a-Ge34As45Te21 was studied in ML-r2SCAN (remark: a learned potential made the glass), where its static dielectric constant equals 22.6.
Within ML-r2SCAN, a-Si55N45 (at.%, 2.279 g/cm3) (remark: a learned potential made the glass) is found to have a static dielectric constant of 9.7.
a-Ge34Si24S42 was studied in ML-r2SCAN (remark: a learned potential made the glass), where its static dielectric constant equals 11.3.
melt-quenched amorphous Ge/Te-doped HfO₂ (4 cation % Ge and 3 cation % Te) was studied in ML-r2SCAN (remark: a learned potential made the glass), where its static dielectric constant equals 18.7.